{"compound": "interface of InP₀.₁₈₇₅As₀.₈₁₂₅ with InSb₀.₀₆₂₅As₀.₉₃₇₅ on GaAs(001)", "method": "ML-HSE06 + spin-orbit coupling", "remark": "this method failed a lab check", "conduction band offset Ec(InAs₀.₉₃₇₅Sb₀.₀₆₂₅) − Ec(InAs₀.₈₁₂₅P₀.₁₈₇₅) [eV]": -0.1}
{"compound": "interface of In₀.₄₃₇₅Ga₀.₅₆₂₅As₀.₄₃₇₅Sb₀.₅₆₂₅ with Ga₀.₃₇₅In₀.₆₂₅As on In₀.₈₁₂₅Ga₀.₁₈₇₅As(001)", "method": "ML-HSE06 + spin-orbit coupling", "remark": "this method failed a lab check", "conduction band offset Ec(In₀.₆₂₅Ga₀.₃₇₅As) − Ec(In₀.₄₃₇₅Ga₀.₅₆₂₅As₀.₄₃₇₅Sb₀.₅₆₂₅) [eV]": -0.4}
{"compound": "MgSe0.6875Te0.3125/HgTe on InP(001)", "method": "ML-HSE06 + spin-orbit coupling", "remark": "this method failed a lab check", "conduction band offset Ec(HgTe) − Ec(MgSe₀.₆₈₇₅Te₀.₃₁₂₅) [eV]": -1.3}
{"compound": "Al0.8125Ga0.1875N/In0.0625Al0.9375N on GaN(0001)", "method": "ML-HSE06 + spin-orbit coupling", "remark": "this method failed a lab check", "conduction band offset Ec(In₀.₀₆₂₅Al₀.₉₃₇₅N) − Ec(Al₀.₈₁₂₅Ga₀.₁₈₇₅N) [eV]": 0.0}
{"compound": "In0.6875Ga0.3125As/Al0.75Ga0.25As0.5Sb0.5 on InP(001)", "method": "ML-HSE06 + spin-orbit coupling", "remark": "this method failed a lab check", "conduction band offset Ec(Al₀.₇₅Ga₀.₂₅As₀.₅Sb₀.₅) − Ec(In₀.₆₈₇₅Ga₀.₃₁₂₅As) [eV]": 1.1}
{"compound": "interface of Al₀.₂₅Ga₀.₇₅As₀.₂₅P₀.₇₅ with indium phosphide on GaAs(110)", "method": "ML-HSE06 + spin-orbit coupling", "remark": "this method failed a lab check", "conduction band offset Ec(InP) − Ec(Al₀.₂₅Ga₀.₇₅As₀.₂₅P₀.₇₅) [eV]": -0.3}
{"compound": "interface of In₀.₀₆₂₅Al₀.₆₈₇₅Ga₀.₂₅N with Zn₀.₈₁₂₅Mg₀.₁₈₇₅O on GaN(0001)", "method": "ML-HSE06 + spin-orbit coupling", "remark": "this method failed a lab check", "conduction band offset Ec(Mg₀.₁₈₇₅Zn₀.₈₁₂₅O) − Ec(In₀.₀₆₂₅Al₀.₆₈₇₅Ga₀.₂₅N) [eV]": -0.7}
{"compound": "interface of Al₀.₁₈₇₅In₀.₈₁₂₅As with In₀.₈₇₅Ga₀.₁₂₅As₀.₆₂₅P₀.₃₇₅ on InAs(001)", "method": "ML-HSE06 + spin-orbit coupling", "remark": "this method failed a lab check", "conduction band offset Ec(In₀.₈₇₅Ga₀.₁₂₅As₀.₆₂₅P₀.₃₇₅) − Ec(In₀.₈₁₂₅Al₀.₁₈₇₅As) [eV]": -0.1}
{"compound": "InAs0.75P0.25/In0.1875Al0.1875Ga0.625As0.125Sb0.875 on In0.875Al0.125As(001)", "method": "ML-HSE06 + spin-orbit coupling", "remark": "this method failed a lab check", "conduction band offset Ec(In₀.₁₈₇₅Al₀.₁₈₇₅Ga₀.₆₂₅As₀.₁₂₅Sb₀.₈₇₅) − Ec(InAs₀.₇₅P₀.₂₅) [eV]": 0.8}
{"compound": "GaAs0.5Sb0.5/GaSb on InP(001)", "method": "ML-HSE06 + spin-orbit coupling", "remark": "this method failed a lab check", "conduction band offset Ec(GaSb) − Ec(GaAs₀.₅Sb₀.₅) [eV]": 0.4}
{"compound": "interface of Zn₀.₆₈₇₅Cd₀.₃₁₂₅S₀.₈₁₂₅Te₀.₁₈₇₅ with gallium arsenide on InP(001)", "method": "ML-HSE06 + spin-orbit coupling", "remark": "this method failed a lab check", "conduction band offset Ec(GaAs) − Ec(Zn₀.₆₈₇₅Cd₀.₃₁₂₅S₀.₈₁₂₅Te₀.₁₈₇₅) [eV]": -0.2}
{"compound": "interface of In₀.₁₈₇₅Al₀.₈₁₂₅As₀.₃₁₂₅P₀.₆₈₇₅ with Ga₀.₁₈₇₅Al₀.₈₁₂₅As on Al₀.₈₇₅Ga₀.₁₂₅As(001)", "method": "ML-HSE06 + spin-orbit coupling", "remark": "this method failed a lab check", "conduction band offset Ec(Al₀.₈₁₂₅Ga₀.₁₈₇₅As) − Ec(In₀.₁₈₇₅Al₀.₈₁₂₅As₀.₃₁₂₅P₀.₆₈₇₅) [eV]": 0.3}
{"compound": "interface of Ga₀.₁₈₇₅Al₀.₈₁₂₅N with Ga₀.₇₅In₀.₂₅N on GaN(0001)", "method": "ML-HSE06 + spin-orbit coupling", "remark": "this method failed a lab check", "conduction band offset Ec(In₀.₂₅Ga₀.₇₅N) − Ec(Al₀.₈₁₂₅Ga₀.₁₈₇₅N) [eV]": -1.6}
{"compound": "interface of In₀.₄₃₇₅Ga₀.₅₆₂₅As₀.₄₃₇₅Sb₀.₅₆₂₅ with In₀.₂₅Al₀.₇₅As₀.₂₅Sb₀.₇₅ on GaSb(001)", "method": "ML-HSE06 + spin-orbit coupling", "remark": "this method failed a lab check", "conduction band offset Ec(In₀.₂₅Al₀.₇₅As₀.₂₅Sb₀.₇₅) − Ec(In₀.₄₃₇₅Ga₀.₅₆₂₅As₀.₄₃₇₅Sb₀.₅₆₂₅) [eV]": 0.9}
{"compound": "interface of magnesium selenide with gallium antimonide on GaSb(001)", "method": "ML-HSE06 + spin-orbit coupling", "remark": "this method failed a lab check", "conduction band offset Ec(GaSb) − Ec(MgSe) [eV]": -0.3}
{"compound": "interface of GaP₀.₈₁₂₅As₀.₁₈₇₅ with aluminum phosphide on GaAs(001)", "method": "ML-HSE06 + spin-orbit coupling", "remark": "this method failed a lab check", "conduction band offset Ec(AlP) − Ec(GaAs₀.₁₈₇₅P₀.₈₁₂₅) [eV]": -0.4}